GaZr5S8 (No. 164) / ML-DFT (r2SCAN) / compression modulus 42.6 GPa
BaAl2Re4Ni (P4/mmm) / ML-DFT (r2SCAN) / compression modulus 104 GPa
Au4BiSb (No. 38) / ML-DFT (r2SCAN) / compression modulus 93 GPa
Sr4P2Se (No. 227) / ML-r2SCAN+rVV10 / compression modulus 34.6 GPa
TiBe2 (P63/mmc) / ML-DFT (r2SCAN) / compression modulus 132 GPa
MnIrAl2 (No. 123) / ML-DFT (r2SCAN) / compression modulus 156 GPa
LiCd2InHgTe5 (No. 119) / ML-DFT (r2SCAN) / compression modulus 35.9 GPa
CaYb7TlI14Cl3 (No. 11) / ML-DFT (r2SCAN) / compression modulus 19.8 GPa
Sr2YMnO5 (No. 129) / ML-r2SCAN+U / compression modulus 118 GPa
NAu5Te (No. 123) / ML-DFT (r2SCAN) / compression modulus 103 GPa
Mg2AlSi2 (P-1) / ML-DFT (r2SCAN) / compression modulus 67 GPa
Rh2PdZn3 (Cmmm) / ML-DFT (r2SCAN) / compression modulus 184 GPa
ZrCu2Si (P4/mmm) / ML-DFT (r2SCAN) / compression modulus 146 GPa
CrNb2Te4 (C2/m) / ML-DFT (r2SCAN) / compression modulus 62 GPa
Ti24Ru43Se8 (Amm2) / ML-DFT (r2SCAN) / compression modulus 192 GPa
SrCoTi2O6 (Pmmm) / ML-r2SCAN+U / compression modulus 195 GPa